# Surrogate-model predictions for real and hypothetical materials (not simulated directly)

According to ML-r2SCAN with HSE06 band edges, Rh2Ge on SiGe(110) (remark: this method failed a lab check) has a barrier height Φ_Bn of 0.76 eV.